Learned estimates of DFT results for known or invented materials (not simulated directly).

compound & space group & system & method & remark & result \\
\hline
La1 Sb2 Zn2 & P3̄m1 & - & ML-r²SCAN+rVV10 & - & shear modulus μ 18.1 GPa \\
Y3Si2N & R-3m & (0001) surface & ML-r2SCAN & - & WF 3.06 eV \\
Hg4 O4 Si1 & P4/mnc & - & ML-r²SCAN+U & - & predicted electronic band gap 1.59 eV \\
Fe1 Se5 Th2 (021) & C2/c & - & ML-r2SCAN & - & ionization energy 5.09 eV \\
InₓAl₁₋ₓAs (x = 0.8125)/Al₀.₅Ga₀.₅As₀.₃₇₅Sb₀.₆₂₅ grown on InP(001) & - & - & ML-HSE06 with spin–orbit coupling & this method failed a lab check & conduction band discontinuity ΔEc (positive if higher in the second layer) 0.94 eV \\
CaLu3AlSiO9 & P21/c & - & ML-r2SCAN & - & ΔEf -3.57 eV/atom \\
single-layer ZrSe₂ supported on Cu(100) & - & - & ML-r²SCAN+rVV10 with HSE06 band edges & this method failed a lab check & n-type SBH 0.25 eV \\
Cu2 Mg3 O5 & C2 & at 300 K & ML-r2SCAN & - & lattice thermal conductivity without isotope scattering 12.3 W/(m K) \\
As1 Cs1 F3 Ga1 H2 O4 & C2/c & - & ML-HSE06 & - & predicted electronic band gap 6.37 eV \\
TeH₁₃C₁₀S₈Br₁₁ & P1 & - & ML-r²SCAN+rVV10 & - & electron band mass 3.1 mₑ \\
Gd1 Hf1 Mg1 O6 Rb3 & C2 & - & ML-r2SCAN & - & effective mass (holes) 4.1 mₑ \\
GaAs₁₋ₓPₓ (x = 0.5625)/Si₁₋ₓGeₓ (x = 0.03125) grown on GaAs(001) & - & - & ML-HSE06 with spin–orbit coupling & this method failed a lab check & conduction band discontinuity ΔEc (positive if higher in the second layer) -0.82 eV \\
amorphous As13Sb26Se50Te11 & - & - & ML-r²SCAN+D3 & a learned potential made the glass & energy of formation per atom -0.09 eV/atom \\
Ba1 Lu2 O4 & Cmcm & - & ML-PBE0 & - & high-frequency dielectric constant 3.81 \\
Ta(110) coating on cuprite-type Cu₂O(111) & - & - & ML-r²SCAN+rVV10 with HSE06 band edges & - & n-type SBH 0.89 eV \\
rock-salt TbN(100) covered by cubic KCl(100) & - & - & ML-r²SCAN+rVV10 with HSE06 band edges & 4f levels left out & valence band discontinuity ΔEv (positive if higher in the film) -4.18 eV \\